Estimated by a model fitted to DFT

β-Ga2O3 in C2/m, In on Ga's site next to Mo on Ga's site
functional: ML-predicted HSE06
remark: shallow levels aren't counted
transition level above valence band (+1/0): 3.14 eV